1. NaTaO3/BiAl0.25Sc0.75O3 on SrTiO3(001): an ML model of a dielectric-dependent hybrid+SOC (remark: this method failed a lab check) valence band lineup (NaTaO3 measured from BiAl0.25Sc0.75O3) -1.2 eV
2. CdS [F-43m], interstitial Cd: ML-r²SCAN+rVV10 with HSE06 band edges (remark: further charges may be stable) donor level (+/0) above Ev 2.1 eV
3. Cu2SnTe3(010)/Ru(0001): ML-r²SCAN+rVV10 (remark: this method failed a lab check) work of interfacial separation 2.2 J/m^2
4. BaCa2Sb2 [No. 164], tellurium atom occupying an antimony lattice site: ML-r²SCAN+rVV10 with HSE06 band edges (remark: further charges may be stable) donor level (+/0) above Ev 1.7 eV
5. LiMn16O32 [No. 160]: ML-r²SCAN+U valence-band hole effective mass 13 m₀
6. Sc3Nb on amorphous HfO2: ML-r²SCAN (remark: a learned potential made the glass) W_sep (unrelaxed) 4.1 J/m^2
7. MgPtGa [No. 194]: ML-r²SCAN bulk elastic modulus 117 GPa
8. Cs2AgF4 [No. 64], (001) face: ML-r²SCAN E_vac − E_VBM 5.2 eV
9. BaHfS3 [Pm-3m]: ML-r²SCAN+rVV10 and PBEsol low-frequency dielectric constant 69
10. crystalline NbAlN2/a-ZrO2 stack, interfacial oxygen 7 nm⁻²: ML-r²SCAN (remark: a learned potential made the glass) W_sep (unrelaxed) 5.0 J/m^2
11. Sc16Co3Ge3BiRu9 [No. 84]: ML-r²SCAN+rVV10 shear modulus 65 GPa
12. Cu2MgSiSe2S2 [Fmm2], Sb on S's site: ML-r²SCAN with HSE06 band edges (remark: further charges may be stable) acceptor level (0/-) above Ev 1.1 eV
13. ScGaMoO6 [No. 102], magnesium atom occupying a gallium lattice site: ML-HSE (remark: further charges may be stable) acceptor level (0/-) above Ev 0.5 eV
14. junction between Ca0.5Sr0.5HfO3 and K0.5Ag0.5Ta0.25Nb0.75O3, strained to LaScO3 (001): an ML model of a dielectric-dependent hybrid+SOC (remark: this method failed a lab check) conduction band lineup (K0.5Ag0.5Ta0.25Nb0.75O3 measured from Sr0.5Ca0.5HfO3) -2.9 eV
15. a-(SiO2)0.407(MgO)0.358(La2O3)0.142(Al2O3)0.093: ML-r²SCAN (remark: a learned potential made the glass) formation energy per atom -3.2 eV per atom
16. Mg2La/InGaP2(001): ML-r²SCAN with HSE06 band edges (remark: this method failed a lab check) electron Schottky barrier 0.5 eV